tetragonal Na2InAlSe4 (sodium indium aluminum selenide) (space group P4/n, tetragonal), point defect V_Na, at the defect's most favorable μ limit by ML-r2SCAN+rVV10 with HSE06 band edges (remark: further charges may be stable) → defect formation energy at the valence band maximum (q = -1) 1.62 eV
monoclinic Ga2S3 (gallium sulfide) (space group Cc, monoclinic), point defect H_i, at the defect's most favorable μ limit by ML-r2SCAN with HSE06 band edges (remark: further charges may be stable) → defect formation energy at the valence band maximum (q = -1) 3.70 eV
triclinic ZnCdSeS (space group P1, triclinic), point defect Se_i, at the defect's most favorable μ limit by ML-r2SCAN with HSE06 band edges (remark: further charges may be stable) → defect formation energy at the valence band maximum (q = -1) 4.52 eV
trigonal CaIr2P2 (calcium iridium phosphide) (space group P3221, trigonal), point defect O_P, at the defect's most favorable μ limit by ML-r2SCAN with HSE06 band edges (remark: further charges may be stable) → defect formation energy at the valence band maximum (q = -1) 3.53 eV
orthorhombic Li3AlF6 (lithium aluminum fluoride) (space group Pna21, orthorhombic), point defect H_i, at the defect's most favorable μ limit by ML-r2SCAN with HSE06 band edges (remark: further charges may be stable) → defect formation energy at the valence band maximum (q = -1) 9.85 eV
cubic B2Sn2O7 (space group Fd-3m, cubic), point defect Be_B, at the defect's most favorable μ limit by ML-r2SCAN with HSE06 band edges (remark: further charges may be stable) → defect formation energy at the valence band maximum (q = -1) 3.35 eV
cubic MgSe2 (magnesium selenide) (space group Pa-3, cubic), point defect Bi_Se, at the defect's most favorable μ limit by ML-r2SCAN with HSE06 band edges (remark: further charges may be stable) → defect formation energy at the valence band maximum (q = -1) 4.01 eV
BaSrAgSb (space group F-43m), Li on Sr's site, in the growth that favours it most by ML-r2SCAN+rVV10 with HSE06 band edges (remark: further charges may be stable) → defect formation energy at the valence band maximum (q = -1) 0.69 eV
trigonal Sc4In2O9 (scandium indium oxide) (space group P-3c1, trigonal), point defect Fe_Sc, at the defect's most favorable μ limit by ML-r2SCAN with HSE06 band edges (remark: further charges may be stable) → defect formation energy at the valence band maximum (q = -1) 4.17 eV
tetragonal Cu2ZnSiS4 (space group I-42m, tetragonal), point defect H_i, at the defect's most favorable μ limit by ML-r2SCAN with HSE06 band edges (remark: further charges may be stable) → defect formation energy at the valence band maximum (q = -1) 3.35 eV
ZrSnS3 (space group Pnma), Ge on Sn's site, in the growth that favours it most by ML-r2SCAN+rVV10 with HSE06 band edges (remark: further charges may be stable) → defect formation energy at the valence band maximum (q = -1) 1.87 eV
cubic Zn8Se7S (space group F-43m, cubic), point defect O_Se, at the defect's most favorable μ limit by ML-r2SCAN with HSE06 band edges (remark: further charges may be stable) → defect formation energy at the valence band maximum (q = -1) 3.60 eV
tetragonal BAsS4 (space group I-4, tetragonal), point defect S_As, at the defect's most favorable μ limit by ML-r2SCAN+rVV10 with HSE06 band edges (remark: further charges may be stable) → defect formation energy at the valence band maximum (q = -1) 3.44 eV
orthorhombic LaYS3 (lanthanum yttrium sulfide) (space group Cmcm, orthorhombic), point defect V_Y, at the defect's most favorable μ limit by ML-r2SCAN+rVV10 with HSE06 band edges (remark: further charges may be stable) → defect formation energy at the valence band maximum (q = -1) 3.65 eV
rhombohedral Zn4SeS3 (space group R3m, rhombohedral), point defect Al_Zn, at the defect's most favorable μ limit by ML-r2SCAN with HSE06 band edges (remark: further charges may be stable) → defect formation energy at the valence band maximum (q = -1) 4.50 eV
orthorhombic Zn2BeO3 (zinc beryllium oxide) (space group Imm2, orthorhombic), point defect H_i, at the defect's most favorable μ limit by ML-r2SCAN with HSE06 band edges (remark: further charges may be stable) → defect formation energy at the valence band maximum (q = -1) 5.73 eV
triclinic Ta2MoO8 (tantalum molybdenum oxide) (space group P1, triclinic), point defect Ta_Mo, at the defect's most favorable μ limit by ML-r2SCAN with HSE06 band edges (remark: further charges may be stable) → defect formation energy at the valence band maximum (q = -1) 3.05 eV
CsTbZnSe3 (space group Cmcm), Li on Zn's site, in the growth that favours it most by ML-r2SCAN+rVV10 with HSE06 band edges (remark: further charges may be stable) → defect formation energy at the valence band maximum (q = -1) 1.01 eV
rhombohedral CaGa2As2 (calcium gallium arsenide) (space group R-3m, rhombohedral), point defect Cr_As, at the defect's most favorable μ limit by ML-r2SCAN with HSE06 band edges (remark: further charges may be stable) → defect formation energy at the valence band maximum (q = -1) 1.16 eV
tetragonal BaSm2PtO5 (barium samarium platinum oxide) (space group P4/mbm, tetragonal), point defect La_Ba, at the defect's most favorable μ limit by ML-r2SCAN with HSE06 band edges (remark: further charges may be stable) → defect formation energy at the valence band maximum (q = -1) 5.72 eV
cubic ZnBe3Se4 (zinc beryllium selenide) (space group P-43m, cubic), point defect H_i, at the defect's most favorable μ limit by ML-r2SCAN with HSE06 band edges (remark: further charges may be stable) → defect formation energy at the valence band maximum (q = -1) 4.09 eV
orthorhombic Cd2ZnSe2S (space group Cmc21, orthorhombic), point defect V_Se, at the defect's most favorable μ limit by ML-r2SCAN+rVV10 with HSE06 band edges (remark: further charges may be stable) → defect formation energy at the valence band maximum (q = -1) 3.88 eV
FrLa2AgS4 (space group Cmcm), Li on La's site, in the growth that favours it most by ML-r2SCAN with HSE06 band edges (remark: further charges may be stable) → defect formation energy at the valence band maximum (q = -1) 2.53 eV
tetragonal SrCu2O2 (strontium copper oxide) (space group I41/amd, tetragonal), point defect Ga_Cu, at the defect's most favorable μ limit by ML-r2SCAN with HSE06 band edges (remark: further charges may be stable) → defect formation energy at the valence band maximum (q = -1) 5.81 eV
Ba2Mg(BO3)2 (space group R-3m), Al on Mg's site, in the growth that favours it most by ML-r2SCAN with HSE06 band edges (remark: further charges may be stable) → defect formation energy at the valence band maximum (q = -1) 7.30 eV
triclinic BaSb2F12 (space group P-1, triclinic), point defect La_Ba, at the defect's most favorable μ limit by ML-r2SCAN+rVV10 with HSE06 band edges (remark: further charges may be stable) → defect formation energy at the valence band maximum (q = -1) 7.08 eV
tetragonal BaZnAsF (space group P4/nmm, tetragonal), point defect Cr_Zn, at the defect's most favorable μ limit by ML-r2SCAN with HSE06 band edges (remark: further charges may be stable) → defect formation energy at the valence band maximum (q = -1) 1.19 eV
tetragonal LiAlSe2 (lithium aluminum selenide) (space group I-42d, tetragonal), point defect Mn_Al, at the defect's most favorable μ limit by ML-r2SCAN with HSE06 band edges (remark: further charges may be stable) → defect formation energy at the valence band maximum (q = -1) 2.09 eV
monoclinic Sn2RuTe2 (tin ruthenium telluride) (space group P21, monoclinic), point defect H_i, at the defect's most favorable μ limit by ML-r2SCAN with HSE06 band edges (remark: further charges may be stable) → defect formation energy at the valence band maximum (q = -1) 2.24 eV
monoclinic Ag2La2Se3S (space group C2, monoclinic), point defect H_i, at the defect's most favorable μ limit by ML-r2SCAN with HSE06 band edges (remark: further charges may be stable) → defect formation energy at the valence band maximum (q = -1) 3.01 eV
ABW-type RbAlSiO4, point defect Mg_Al, at the defect's most favorable μ limit by ML-r2SCAN with HSE06 band edges (remark: further charges may be stable) → defect formation energy at the valence band maximum (q = -1) 3.46 eV